# Predictions of a model fitted to DFT for known or invented materials (not simulated directly)

## Tl(0001) on LaScO3(001) (orthorhombic perovskite structure)
ML-r²SCAN+rVV10 results
remark: this method failed a lab check
separation work: 0.58 J/m²

## Cd (0001)/V-terminated V$_{3}$Si (001)
ML-r²SCAN+rVV10 results
remark: this method failed a lab check
separation work: 2.27 J/m²

## CuZn (110)/Pt$_{2}$Si (112)
ML-r²SCAN+rVV10 results
remark: this method failed a lab check
separation work: 2.97 J/m²

## Au (111)/CaMoO$_{4}$ (001)
ML-r²SCAN+rVV10 results
remark: this method failed a lab check
separation work: 0.45 J/m²

## Bi(0001) on Si-ended CoSi(111) (FeSi structure)
ML-r²SCAN+rVV10 results
remark: this method failed a lab check
separation work: 1.26 J/m²

## Ba(110) on Ga2O3(0001) (corundum structure)
ML-r²SCAN+rVV10 results
remark: this method failed a lab check
separation work: 2.01 J/m²

## TiAl(101) on Nb2O5(100) (B-type pentoxide structure)
ML-r²SCAN+rVV10 results
remark: this method failed a lab check
separation work: 2.74 J/m²

## Mo (110)/LaScO$_{3}$ (100)
ML-r²SCAN+rVV10 results
remark: this method failed a lab check
separation work: 1.97 J/m²

## V (110)/Nb$_{2}$C (01−12)
ML-r²SCAN+rVV10 results
remark: this method failed a lab check
separation work: 4.34 J/m²

## Os (0001)/B-terminated ReB$_{2}$ (0001)
ML-r²SCAN+rVV10 results
remark: this method failed a lab check
separation work: 4.01 J/m²

## Zr (0001)/B-terminated VB$_{2}$ (0001)
ML-r²SCAN+rVV10 results
remark: this method failed a lab check
separation work: 5.86 J/m²

## Ni(111) on Sc2Si2O7(110) (thortveitite structure)
ML-r²SCAN+rVV10 results
remark: this method failed a lab check
separation work: 1.06 J/m²

## Sn (100)/Zr-terminated SrZrO$_{3}$ (101)
ML-r²SCAN+rVV10 results
remark: this method failed a lab check
separation work: 0.70 J/m²

## Mo(110) on TaSi2(10−11) (C40 structure)
ML-r²SCAN+rVV10 results
remark: this method failed a lab check
separation work: 4.32 J/m²

## Ni (001)/V-terminated V$_{3}$Si (001)
ML-r²SCAN+rVV10 results
remark: this method failed a lab check
separation work: 4.87 J/m²

## Ca (111)/rutile-structured GeO$_{2}$ (100)
ML-r²SCAN+rVV10 results
remark: this method failed a lab check
separation work: 3.22 J/m²